Machine-learning estimates, not calculations

Q: What does ML-predicted DFT (r2SCAN) give for $\mathrm{V_{Ti}}$-mediated $\mathrm{Au_{Ti}}$ diffusion in TiSi$_2$ (titanium disilicide) (Fddd) (C54)?
A: The migration barrier is 4.7 eV.

Q: What does surrogate DFT (r2SCAN) give for Br migration by the vacancy mechanism in AlAs (F-43m) (zinc-blende, on As's site, paired with a vacancy of As, charge +3)?
A: The migration barrier is 2.43 eV.

Task: estimate the surrogate DFT (r2SCAN) result for diffusion of interstitial Ga in LaAlO$_3$ (lanthanum aluminate) (R-3c) (rhombohedral, singly positive).
Answer: migration barrier 1.18 eV

Q: What does estimated hybrid DFT (HSE06) give for diffusion of interstitial Ag in Ge (germanium) (Fd-3m) (diamond-cubic, doubly positive)?
A: The migration barrier is 0.45 eV.

Task: estimate the ML-estimated DFT (r2SCAN) result for $\mathrm{V_{C}}$-mediated $\mathrm{Cl_{C}}$ diffusion in C (carbon) (Fd-3m) (diamond-cubic, singly negative).
Answer: migration barrier 6.95 eV

Task: estimate the surrogate DFT (r2SCAN) result for diffusion of interstitial Cd in HfO$_2$ (hafnium oxide) (P2$_1$/c) (monoclinic, doubly positive).
Answer: migration barrier 2.55 eV

Q: What does ML-predicted DFT (r2SCAN) give for diffusion of interstitial N in SiC (silicon carbide) (P6$_3$mc) (4H, triply positive)?
A: The migration barrier is 1.66 eV.

Task: estimate the ML-estimated DFT (r2SCAN) result for diffusion of interstitial Si in ZnTe (zinc telluride) (F-43m) (zinc-blende, doubly positive).
Answer: migration barrier 0.7 eV